Surrogate-model predictions

1. Fd-3m LaNi2(110) on Pm-3m K3AuO(100): estimated r²SCAN+rVV10 (remark: this method failed a lab check: work of separation) separation work 1.47 J/m^2
2. Ni(111) on TiO2(110) (brookite structure): estimated r²SCAN+rVV10 (remark: this method failed a lab check: a work of adhesion's change between two substrates) ideal work of separation (W_sep) 1.11 J/m^2
3. film of Im-3m W(110) on P63/mcm Hf5Si3(10-10): estimated r²SCAN+rVV10 separation work 5.57 J/m^2
4. film of I4/mcm Fe2B(001) on Pnma HfSi(001): estimated r²SCAN+rVV10 separation work 3.82 J/m^2
5. film of P42/nmc Nb4O5(100) on Pm-3m TbMg(111): estimated r²SCAN+rVV10 separation work 3.12 J/m^2
6. film of P63/mmc Lu(10-10) on P4/mmm TiAl(110): estimated r²SCAN+rVV10 separation work 2.72 J/m^2
7. film of P-62m Pd2Si(0001) on P63/mmc Ti3AlC2(0001): estimated r²SCAN+rVV10 separation work 4.15 J/m^2
8. film of Fm-3m Co2FeGa(100) on P-4m2 Ga2AsP(100) [zincblende (110)]: estimated r²SCAN+rVV10 (remark: this method failed a lab check: work of separation) separation work 2.58 J/m^2
9. film of Pnma LaRhO3(110) on Pm-3m SrMnO3(111): estimated r²SCAN+rVV10 separation work 2.29 J/m^2
10. film of P63mc MoN(10-10) on I4/mmm Bi2O2Te(101): estimated r²SCAN+rVV10 (remark: this method failed a lab check: work of separation) separation work 1.53 J/m^2
11. film of Pm-3m AuZn(100) on Pnma PbBr2(001): estimated r²SCAN+rVV10 (remark: this method failed a lab check: work of separation) separation work 0.58 J/m^2
12. film of Fm-3m LiCl(100) on P4/nmm LaCuOS(001): estimated r²SCAN+rVV10 separation work 0.53 J/m^2
13. Ru(0001) bonded to scheelite-structured PbWO4(001): estimated r²SCAN+rVV10 (remark: this method failed a lab check: a work of adhesion's change between two substrates) ideal work of separation (W_sep) 1.25 J/m^2
14. P63/mmc Hf(0001) on R-3m CaCN2(11-20): estimated r²SCAN+rVV10 (remark: this method failed a lab check: work of separation) separation work 1.6 J/m^2
15. Im-3m W(100) on Pnma MoGe2(001): estimated r²SCAN+rVV10 separation work 5.13 J/m^2
16. film of Pm-3n W(110) on Pm-3m SrTl(100): estimated r²SCAN+rVV10 separation work 2.75 J/m^2
17. Pmmn TaNi3(100) on P63/mmc Mo2GaC(0001): estimated r²SCAN+rVV10 separation work 5.35 J/m^2
18. film of I4/mmm TiGa3(101) on R-3m Bi(01-12): estimated r²SCAN+rVV10 separation work 1.49 J/m^2
19. film of P-43m Cu3VS4(100) on I41/a CaMoO4(001): estimated r²SCAN+rVV10 separation work 0.79 J/m^2
20. film of Pm-3m PdCu3(110) on I-42m Cu2ZnGeS4(110): estimated r²SCAN+rVV10 (remark: this method failed a lab check: work of separation) separation work 1.8 J/m^2
21. film of R-3m Sb(01-15) on P-3m1 BaMg2Bi2(0001): estimated r²SCAN+rVV10 (remark: this method failed a lab check: work of separation) separation work 0.5 J/m^2
22. P213 PdGa(110) on P3221 SiO2(01-11): estimated r²SCAN+rVV10 (remark: this method failed a lab check: work of separation) separation work 1.35 J/m^2
23. film of P-62m Pd2Si(0001) on P63/mmc Ta2GaC(0001): estimated r²SCAN+rVV10 separation work 4.7 J/m^2
24. Pa-3 PtP2(100) on P-4m2 AlInAs2(001) [zincblende (100)]: estimated r²SCAN+rVV10 separation work 1.4 J/m^2
25. film of I4/mmm NbPd3(001) on Cmcm Pd3Te2(010): estimated r²SCAN+rVV10 separation work 3.37 J/m^2
26. film of Cmce Ga(100) on P42/n Ag4SiO4(101): estimated r²SCAN+rVV10 (remark: this method failed a lab check: work of separation) separation work 1.61 J/m^2
27. P63/mcm Y5Si3(0001) on P63/mmc Hf(0001): estimated r²SCAN+rVV10 separation work 3.07 J/m^2
28. P63/mcm Zr5Si3(10-10) on Pnma LaGaO3(001): estimated r²SCAN+rVV10 (remark: this method failed a lab check: work of separation) separation work 2.95 J/m^2
29. film of Pm-3m ScPt(110) on P63/mmc Tc(10-10): estimated r²SCAN+rVV10 separation work 3.74 J/m^2
30. film of C2/c V2Se9(110) on C2/m AlNbO4(001): estimated r²SCAN+rVV10 separation work 0.24 J/m^2
31. film of Fm-3m VN(100) on P-3m1 Ti2O(0001): estimated r²SCAN+rVV10 separation work 4.29 J/m^2
32. film of Cmme Pb2OClF(010) on Cmc21 BaZnF4(010): estimated r²SCAN+rVV10 separation work 0.26 J/m^2